Estimated by a model fitted to DFT

A N atom occupying an O lattice site complexed with a W atom occupying an Al lattice site in rhombohedral lanthanum aluminium oxide (space group R-3c, No. 167) was studied in ML-HSE06, where its binding energy (positive if they attract) (N_O(-1) + W_Al(+3) → N_O–W_Al(+2)) equals 1.51 eV.

A Ge atom occupying a Si lattice site complexed with a W atom occupying a Zr lattice site in zircon (ZrSiO₄) was studied in ML-predicted HSE06, where its binding energy (positive if they attract) (Ge_Si(0) + W_Zr(-1) → Ge_Si–W_Zr(-1)) equals 0.14 eV.

A Cl atom occupying an O lattice site complexed with an O interstitial in corundum (aluminum(III) oxide) was studied in ML-predicted HSE06, where its binding energy (positive if they attract) (Fermi level at the valence band's top) equals -0.02 eV.

Within estimated HSE06, Na on Mg's site next to Sr on Mg's site in MgO (space group Fm-3m) is found to have a binding energy (positive if they attract) (Na_Mg(0) + Sr_Mg(+1) → Na_Mg–Sr_Mg(+1)) of 0.58 eV.

A Mo atom occupying a Ge lattice site complexed with a S atom occupying an O lattice site in α-quartz germanium(IV) oxide (space group P3₁21, No. 152) was studied in ML-predicted HSE06, where its binding energy (positive if they attract) (Mo_Ge(+2) + S_O(+1) → Mo_Ge–S_O(+3)) equals -0.97 eV.

Within ML-estimated HSE06, a F atom occupying a N lattice site complexed with a P atom occupying a Ga lattice site in wurtzite gallium mononitride is found to have a binding energy (positive if they attract) (F_N(+2) + P_Ga(+2) → F_N–P_Ga(+4)) of -1.99 eV.

A Ba atom occupying a B lattice site complexed with F at an interstitial site in h-boron nitride was studied in ML-HSE06, where its binding energy (positive if they attract) (Ba_B(-1) + F_i(-1) → Ba_B–F_i(-2)) equals 0.36 eV.

Within surrogate HSE06, a Te atom occupying an As lattice site complexed with Cr at an interstitial site in ZB gallium monoarsenide is found to have a binding energy (positive if they attract) (Fermi level at mid-gap) of -0.16 eV.

Mn on Mo's site next to P on S's site in 2H-MoS2 (space group P63/mmc) was studied in estimated HSE06, where its binding energy (positive if they attract) (Fermi level at the conduction band's bottom) equals -0.45 eV.

Within ML-HSE06, an Al atom occupying an Y lattice site complexed with vanadium at an interstitial site in bixbyite yttrium sesquioxide is found to have a binding energy (positive if they attract) (Al_Y(0) + vanadium_i(+2) → Al_Y–vanadium_i(+2)) of 0.93 eV.

Fe on Al's site next to Sc on Al's site in wurtzite AlN (space group P63mc) was studied in ML-predicted HSE06, where its binding energy (positive if they attract) (between neutral defects) equals 0.05 eV.

A Nb atom occupying an In lattice site complexed with a Si atom occupying an In lattice site in monoclinic InGaZnO₄ (indium gallium zinc oxide) (space group P2/m, No. 10) (an ordered alloy) was studied in estimated HSE06, where its binding energy (positive if they attract) (Fermi level at mid-gap) equals -0.22 eV.

A C atom occupying an O lattice site complexed with Na at an interstitial site in hexagonal lanthanum sesquioxide was studied in ML-estimated HSE06, where its binding energy (positive if they attract) (C_O(+2) + Na_i(+1) → C_O–Na_i(+3)) equals -0.05 eV.

Within ML-predicted HSE06, a La atom occupying a Sc lattice site complexed with a W atom occupying a Sc lattice site in cubic scandium sesquioxide (space group Ia-3, No. 206) is found to have a binding energy (positive if they attract) (La_Sc(0) + W_Sc(+3) → La_Sc–W_Sc(+3)) of 0.23 eV.

A N atom occupying an O lattice site complexed with a P atom occupying an O lattice site in baddeleyite (zirconium(IV) oxide) was studied in ML-estimated HSE06, where its binding energy (positive if they attract) (between neutral defects) equals 2.46 eV.

Within surrogate HSE06, a C atom occupying a N lattice site complexed with a Sc atom occupying a Si lattice site in β-trisilicon tetranitride (space group P6₃/m, No. 176) is found to have a binding energy (positive if they attract) (between neutral defects) of 1.22 eV.

Within ML-estimated HSE06, an Al atom occupying an In lattice site complexed with a Te atom occupying an O lattice site in c-diindium trioxide is found to have a binding energy (positive if they attract) (between neutral defects) of 0.62 eV.

Within estimated HSE06, a Nb atom occupying a C lattice site complexed with a S atom occupying a C lattice site in 4H-carborundum is found to have a binding energy (positive if they attract) (Nb_C(-1) + S_C(0) → Nb_C–S_C(-1)) of 0.61 eV.

Within surrogate HSE06, a Cd atom occupying an Al lattice site complexed with a Li atom occupying an Al lattice site in zinc blende aluminium arsenide is found to have a binding energy (positive if they attract) (Cd_Al(-1) + Li_Al(0) → Cd_Al–Li_Al(-1)) of 0.16 eV.

Within estimated HSE06, a B atom occupying a Zn lattice site complexed with C at an interstitial site in zinc blende ZnS (space group F-43m, No. 216) is found to have a binding energy (positive if they attract) (between neutral defects) of 2.79 eV.

Within ML-estimated HSE06, a N atom occupying a Te lattice site complexed with vanadium at an interstitial site in sphalerite-type cadmium(II) telluride is found to have a binding energy (positive if they attract) (between neutral defects) of 2.2 eV.

Within ML-estimated HSE06, Cu at an interstitial site complexed with Li at an interstitial site in diamond cubic elemental silicon (space group Fd-3m, No. 227) is found to have a binding energy (positive if they attract) (Cu_i(0) + Li_i(+1) + e⁻ → Cu_i–Li_i(0)) of 0.41 eV.

A Sn atom occupying a Zn lattice site complexed with a Zr atom occupying a Zn lattice site in wurtzite zinc monoxide was studied in ML-predicted HSE06, where its binding energy (positive if they attract) (between neutral defects) equals 0 eV.

Mo on W's site next to Sr on W's site in 2H-WS2 (space group P63/mmc) was studied in surrogate HSE06, where its binding energy (positive if they attract) (Mo_W(0) + Sr_W(-2) → Mo_W–Sr_W(-2)) equals -0.13 eV.

An As atom occupying an O lattice site complexed with an O-on-Ga antisite in β-gallium sesquioxide was studied in ML-predicted HSE06, where its binding energy (positive if they attract) (between neutral defects) equals 3.28 eV.

A substitutional Lu atom complexed with a substitutional O atom in diamond (carbon) was studied in ML-predicted HSE06, where its binding energy (positive if they attract) (Lu_C(-1) + O_C(0) → Lu_C–O_C(-1)) equals 4.8 eV.

Sc on Hf's site next to interstitial K in monoclinic HfO2 (space group P21/c) was studied in ML-predicted HSE06, where its binding energy (positive if they attract) (Fermi level at the conduction band's bottom) equals 0.24 eV.

A B atom occupying an In lattice site complexed with a P-on-In antisite in zinc blende indium monophosphide was studied in surrogate HSE06, where its binding energy (positive if they attract) (B_In(0) + P_In(+2) → B_In–P_In(+2)) equals 0.02 eV.

Within ML-estimated HSE06, F on O's site next to interstitial Mn in Si2N2O (space group Cmc21) is found to have a binding energy (positive if they attract) (Fermi level at the valence band's top) of -1.61 eV.

Within ML-estimated HSE06, a C atom occupying a Se lattice site complexed with a Cl atom occupying a Se lattice site in zinc blende ZnSe is found to have a binding energy (positive if they attract) (C_Se(0) + Cl_Se(+1) → C_Se–Cl_Se(+1)) of 0.22 eV.

An In atom occupying a Sr lattice site complexed with F at an interstitial site in antiferrodistortive strontium titanium trioxide was studied in ML-estimated HSE06, where its binding energy (positive if they attract) (Fermi level at the conduction band's bottom) equals 0.12 eV.

Within ML-estimated HSE06, a Sn atom occupying a Si lattice site complexed with a Zn atom occupying a Si lattice site in alpha-quartz silicon(IV) oxide is found to have a binding energy (positive if they attract) (Sn_Si(0) + Zn_Si(-2) → Sn_Si–Zn_Si(-2)) of 0.08 eV.